# Approximate values from a learned model for materials that may not exist

[ML-DFT-r2SCAN] VMnCu₄ (P6/mmm): interband ε2 (0.5 eV) = 43.4
[ML-DFT-r2SCAN] CaAuAgRh₂ (I4mm): elastic constant (C11) = 174 GPa
[ML-DFT-r2SCAN] Ti₄Ir₅In (C2): states at Fermi level = 0.596 per eV per atom
[ML-r²SCAN+rVV10] Nb₃SeI₃F₃Cl (P3m1): predicted least direct gap = 0.98 eV
[ML-DFT-r2SCAN] TlAg₃ZrTe₄ (P4̄3m): Young's modulus = 19.8 GPa
[ML-DFT-r2SCAN] Ti2NbO6 (P42/mnm): isochoric specific heat at 298 K = 0.604 J/(g K)
[ML-DFT-r2SCAN] Y₅Si₃P (P6₃/mcm): interband ε2 (0.75 eV) = 22.3
[ML-DFT-r2SCAN] CaBOF₃ (P2₁/c): strongest infrared line's intensity = 628 km/mol
[ML-DFT-r2SCAN] LiGa₂Ag₃Pb₆O₁₀ (C2/m): density = 8.48 g/cm³
[ML-r²SCAN + spin-orbit coupling] RbScGeO₃ (C2/m): valence spin splitting = 0.00 meV
[ML-DFT-r2SCAN] Bi₂MgSn₃ (Cm): absorption of a small sphere in water (700 to 1350 nm) = 2.77 μm²/μm³
[ML-DFT-r2SCAN] (110) Co₂ZrPb surface (Fm3̄m): tensile surface stress averaged over directions = 2.16 N/m
[ML-DFT-r2SCAN] BaLa3Al5 (Cmcm): unscreened plasma energy of free electrons = 1.92 eV
[ML-r²SCAN with HSE06 band edges] strontium vanadate fluorapatite (Sr₅V₃O₁₂F), hydrogen at an interstitial site (Hᵢ), growth conditions most conducive to defect formation (remark: further charges may be stable): formation energy with Fermi level at valence band top (charge +1) = -2.28 eV
[ML-DFT-r2SCAN] Ba₂NiSnZn (Imm2): lowest plasma frequency = 1.45 eV
[ML-r²SCAN+U] Cu5NiSc6O13 (P-6m2), at 300 K: heat capacity weighted anharmonic linewidth percent of frequency = 2.20
[ML-DFT-r2SCAN] Rb₃Pb₂NpO₆ (C2/m): distance to the next conduction band of its spin = 0.12 eV
[ML-r²SCAN+rVV10] Rb₂CuP (Cmcm): universal anisotropy index = 2.10
[ML-r²SCAN shifted to the HSE06 gap] HoMo₂AsO₉ (C2/c) (remark: 4f levels left out): predicted onset above band gap = 0.106 eV
[ML-DFT-r2SCAN] Ba₄SrSn₅O₁₅ (P4/mmm): mean sound speed = 4.23 km/s
[ML-r²SCAN+rVV10] GeO₂(0001) (quartz type)/La(001) interface: spacing = 1.68 Å
[ML-r²SCAN + spin-orbit coupling] CsKGeTe₃ (C2/c): r2SCAN gap with the coupling = 0.81 eV
[ML-DFT-r2SCAN] ZrMnPd6 (P4/mmm): lowest plasma frequency = 3.51 eV
[ML-DFT-r2SCAN] Na₅In₂Sn₃O₁₅ (Cc): density = 4.73 g/cm³
[ML-r²SCAN with HSE06 band edges] KAuF4 (C2/c), interstitial F, in the growth that favours it most (remark: further charges may be stable): formation energy with Fermi level at valence band top (charge -1) = 3.57 eV
[ML-r²SCAN+U] MnFe3(SO4)6 (P1): gap slope with pressure = 9 meV/GPa
[ML-DFT-r2SCAN] HfPaNi2Ag8 (P4/nmm): lowest plasmon = 10.0 eV
[ML-DFT-r2SCAN] SnAs5 (P21/c): Debye temperature = 215 K
[ML-DFT-r2SCAN] Ba2Na14NpOs7F32 (P21/c): hydrostatic bulk modulus = 47 GPa
[ML-r²SCAN+rVV10] I4/mmm La2BiO2(103) on Pm-3m Ni3Si(111): contact potential = -1.52 eV
[ML-DFT-r2SCAN] Pt₂CoPd (Amm2): reflectance (650 nm) = 70.3 %
[ML-DFT-HSE06] C₁₇H₁₉ClHf₂O₃ (P1): predicted band gap with spin-orbit coupling = 4.40 eV